{"formula": "(HfO2)0.83(Sc2O3)0.17 glass", "xc": "ML-r²SCAN", "remark": "a learned potential made the glass", "dielectric constant κ (static)": 20}
{"formula": "Br12MnSc7", "sg": "#4", "xc": "ML-r²SCAN+rVV10", "effective mass of holes [m_e]": 6}